Rough figures, taken from calculations and perturbed at random

N interstitial migration in zinc-blende indium phosphide (charge state +1, unpaired electrons: 2) was studied in approximate HSE06 (remark: If the spin changes on the way, to 0 unpaired electrons, the barrier in r2SCAN could be as low as 1.08 eV; If the spin changes on the way, to 0 unpaired electrons, the barrier in HSE06 could be as low as 1.18 eV), where its E_mig for 3D diffusion equals 1.6 eV.

Sn migration by the vacancy mechanism in GaP [F-43m] (zinc-blende, on Ga's site, paired with a vacancy of Ga, charge -2) was studied in approximate HSE06, where its E_mig for 3D diffusion equals 1.93 eV.

Ga interstitial migration in zinc-blende ZnS (charge state +1) was studied in approximate HSE06, where its E_mig for 3D diffusion equals 0.4 eV.

Within approximate r2SCAN, Zr interstitial migration in zinc-blende cadmium telluride (charge state +2, unpaired electrons: 2) (remark: The search reached its limit of time before it had tried every likely hop, so a lower path is likelier than usual; If the spin changes on the way, to 0 unpaired electrons, the barrier in r2SCAN could be as low as 0.86 eV) is found to have an E_mig for 3D diffusion of 1.23 eV.

Within approximate r2SCAN, vacancy-mediated Ta diffusion on the Sn sublattice in rutile tin dioxide (charge state -3) is found to have a migration barrier Em in the [0 0 1] direction of 3.57 eV.

Within approximate HSE06, Br interstitial migration in θ-alumina (charge state +1) is found to have a migration barrier Em in the [0 1 0] direction of 0.66 eV.

Ga interstitial migration in zircon-type hafnium silicate (charge state +3) was studied in approximate HSE06, where its migration barrier Em in the [0 0 1] direction equals 0.42 eV.

Na interstitial migration in bixbyite scandium oxide (charge state +1) was studied in approximate r2SCAN, where its E_mig for 3D diffusion equals 1.4 eV.

Within approximate r2SCAN, vacancy-mediated C diffusion on the O sublattice in monoclinic zirconia (charge state 0) is found to have a migration barrier Em in the [0 1 0] direction of 2.28 eV.

Within approximate r2SCAN, Ti interstitial migration in wurtzite beryllium oxide (charge state +2, unpaired electrons: 2) is found to have a migration barrier in the (0 0 1) plane of 1.23 eV.

Within approximate r2SCAN, H interstitial migration in bulk 2H-tungsten diselenide (charge state +1) is found to have a migration barrier in the (0 0 1) plane of 1.43 eV.

K migration by the interstitial mechanism in C [Fd-3m] (diamond-cubic, charge +1) was studied in approximate HSE06, where its E_mig for 3D diffusion equals 3.02 eV.